A machine-learned model estimated all of the following values to approximate the stated functional; they are not calculations or measurements. Some random noise has been added.

With exchange and correlation described by ML-HSE06, the cumulative binding energy for a vacancy decorated with two Sn on adjacent substitutional sites in germanium (remark: all defects neutral) is 1.22 eV.
According to ML-HSE06, the interstitial detachment energy (cost of moving the added interstitial far from the cluster, all species neutral) for the defect in Si made by adding an extra B atom between lattice sites to a single Be4V defect equals 3.7 eV.
ML-HSE06 predicts the total binding energy (energy released on assembling the neutral cluster from isolated neutral defects) for a cluster of one C and two Bi substituted next to a vacancy in germanium to be 3.4 eV.
System: silicon containing the Mo interstitial attached to the vacancy-centred NV cluster; functional: ML-HSE06; interstitial detachment energy (cost of moving the added interstitial far from the cluster, all species neutral): 3.0 eV.
Note on Al on the Ge sublattice and vanadium substituting for Ge in adjacent positions in the SiGe, ordered as zinc blende (the real alloy is random) lattice: defect binding energy (pair and separate parts all uncharged, positive means bound) with ML-HSE06 is about 1.0 eV.
For an extra Pt atom between lattice sites next to one Au atom in an interstitial position in SiGe, the defect-pair binding energy (all species neutral, positive for attraction) expected from ML-HSE06 is 1.60 eV.
As for a single F interstitial directly beside an extra Pt atom between lattice sites in germanium, the pair binding strength (energy by which the neutral pair lies below its separate neutral constituents) with ML-HSE06 comes out at 1.00 eV.
Density functional theory with ML-HSE06 puts the defect-pair binding energy for an extra O atom between lattice sites in the first coordination shell of Se at a site normally held by Ge in Ge (remark: all defects neutral) at about 0.8 eV.
